TlGeBrF$_2$ (P2$_1$/m) / ML-r2SCAN + spin-orbit coupling / r²SCAN bandgap including SOC: 3.28 eV
C$_5$H$_{12}$ClNO (P1) / ML-r2SCAN + spin-orbit coupling / r²SCAN bandgap including SOC: 5.96 eV
Pd$_2$Bi$_2$(SO$_3$)$_3$F$_2$ (Cm) / ML-r2SCAN + spin-orbit coupling / r²SCAN bandgap including SOC: 1.34 eV
CsMnHF$_6$ (F$\bar{4}$3m) / ML-r2SCAN + spin-orbit coupling / r²SCAN bandgap including SOC: 2.97 eV